Estimated by a model fitted to DFT

Task: estimate the estimated HSE06 result for Cu occupying one Hf site directly beside substitutional Ba on the Hf site in monoclinic HfO2 (P21/c) (remark: shallow levels aren't counted).
Answer: thermodynamic charge transition level (-1/-2) from the valence band 1.89 eV

Q: What does ML-HSE06 give for Be on Hf's site next to Na on Zr's site in Hf0.5Zr0.5O2 in hafnia's polar orthorhombic form, with Hf and Zr in alternate (001) planes (remark: shallow levels aren't counted)?
A: The transition level above valence band (-3/-5) is 2.28 eV.

Q: What does surrogate HSE06 give for Te on O's site next to a vacancy of Si in α-quartz SiO2 (remark: shallow levels aren't counted)?
A: The +1/0 ionization level above the VBM is 2.65 eV.

Task: estimate the ML-predicted HSE06 result for the 1NN complex of Au on the Si sublattice with Pd on the Si sublattice in Si-I (remark: shallow levels aren't counted).
Answer: ε(+1/0) referenced to the valence band edge 0.33 eV

Task: estimate the surrogate HSE06 result for interstitial N beside W on the Ga site in β-Ga2O3 (C2/m) (remark: shallow levels aren't counted).
Answer: transition level above valence band (+2/+1) 2.45 eV

Task: estimate the ML-estimated HSE06 result for the Ti-on-Mg substitution and Be at a site normally held by Mg side by side in rock-salt MgO (remark: shallow levels aren't counted).
Answer: ε(+1/0) above the valence band maximum 4.8 eV

Task: estimate the ML-HSE06 result for the Si_Zr-Cu_i complex in monoclinic ZrO2 (remark: shallow levels aren't counted).
Answer: transition level above valence band (+3/+2) 0.53 eV

Q: What does ML-predicted HSE06 give for a complex of I on the O sublattice and the Ge_Al substitutional defect at nearest-neighbour separation in α-Al2O3 (remark: shallow levels aren't counted)?
A: The ε(+2/0) referenced to the valence band edge is 4.92 eV.